Estimates from a network trained on simulations

ML-HSE gives the (10-11) face of Na3Cu3P2 (#166) (from the bulk band edges) a valence band maximum below the vacuum level of 3.19 eV.
ML-r²SCAN predicts that the (010) face of NaCuHf2F11 (#2) (from the bulk band edges) has a valence band maximum below the vacuum level of 7.76 eV.
ML-HSE predicts that the (20-1) face of BaCa3La8Zr4O24 (#15) (from the bulk band edges) has a valence band maximum below the vacuum level of 6.15 eV.
ML-HSE gives the (01-1) face of Hg2H3CPO3Cl2 (#2) (from the bulk band edges) a valence band maximum below the vacuum level of 7.54 eV.